# A fitted model's guesses for known or invented materials

1. interface of Ba0.5Pb0.5TiO3 with NaSbO3 on a (001) KNbO3 substrate: an ML model of a dielectric-dependent hybrid with spin–orbit coupling (remark: this method failed a lab check) valence band discontinuity ΔE_v (positive if higher in Ba0.5Pb0.5TiO3) 1.45 eV